compound & theory & remark & zero-frequency dielectric constant \\
\hline
non-crystalline Nb$_{48}$As$_{37}$Se$_{15}$ & ML-r²SCAN & a learned potential made the glass & 18.8 \\